Estimates from a network trained on simulations for known or invented materials

Within ML-DD-RSH-CAM, a hydrogen interstitial in Zn2VN3 in Cmc21 (remark: further charges may be stable) is found to have a transition level above valence band (+1/0) of 2.0 eV.
A cerium dopant on a bismuth site in SrBiO2Br in Cmcm was studied in ML-r2SCAN with HSE06 band edges (remark: further charges may be stable), where its transition level above valence band (+1/0) equals 2.0 eV.
Within ML-DD-RSH-CAM, a niobium dopant on a silicon site in distrontium silicide in Pnma (remark: further charges may be stable) is found to have a transition level above valence band (+1/0) of 0.4 eV.
Within ML-DFT-HSE06, an aluminum dopant on a zinc site in Cd3ZnCr8S16 in P63mc (remark: further charges may be stable) is found to have a transition level above valence band (+1/0) of 2.0 eV.
Within ML-DFT-HSE06, a fluorine dopant on a sulfur site in Mg6Cd2SeS7 in P-4m2 (remark: further charges may be stable) is found to have a transition level above valence band (+1/0) of 2.5 eV.
Within ML-DFT-HSE06, a missing molybdenum atom in MgMoSeO6 in P21212 (remark: further charges may be stable) is found to have a transition level above valence band (+1/0) of 1.5 eV.
Within ML-DFT-HSE06, an oxygen dopant on an antimony site in Ti2RuPdSb2 in I-42d (remark: further charges may be stable) is found to have a transition level above valence band (+1/0) of 0.2 eV.
N on O's site in In2NbO5 in P2/c was studied in ML-r2SCAN with HSE06 band edges (remark: further charges may be stable), where its transition level above valence band (+1/0) equals 0.6 eV.
Within ML-r2SCAN with HSE06 band edges, S on N's site in Sr2TaN3 in C2/c (remark: further charges may be stable) is found to have a transition level above valence band (+1/0) of 2.5 eV.
Within ML-r2SCAN with HSE06 band edges, a hydrogen interstitial in Ba3Nb2O2(PO4)4 in P-1 (remark: further charges may be stable) is found to have a transition level above valence band (+1/0) of 3.5 eV.
Si on Al's site in AlAs in F-43m was studied in ML-r2SCAN with HSE06 band edges (remark: further charges may be stable), where its transition level above valence band (+1/0) equals 2.0 eV.
Within ML-DFT-HSE06, a bromine dopant on an oxygen site in indium(III) oxide in Pbcn (remark: further charges may be stable) is found to have a transition level above valence band (+1/0) of 2.5 eV.